Learned estimates of DFT results for real and hypothetical materials (not simulated directly)

amorphous Ge23Ga5Se72
functional: ML-r²SCAN+D3
remark: a learned potential made the glass
predicted gap without tail states: 1.7 eV

amorphous aluminum tantalum silicon oxide (Al0.44Ta0.31Si0.25O1.935)
functional: ML-r2SCAN meta-GGA
remark: a learned potential made the glass
predicted gap with tail states: 3.8 eV